Predictions of a model fitted to DFT for possibly hypothetical materials (not first-principles results).

We ran ML-r2SCAN+U+rVV10 on KBaPdTaO6(110) surface in No. 216 and found that its surface energy γ is 1.65 J/m2. When SnN2Br2 in No. 12 is calculated with ML-r2SCAN+rVV10, the effective mass of electrons is 0.59 m_0. We ran ML-DFT-r2SCAN on ScIn16As17 in No. 36 and found that its static dielectric constant ε0 is 15.3. When Sc3S4 in Pm-3m is calculated with ML-DFT-PBEsol, the B0 is 92 GPa.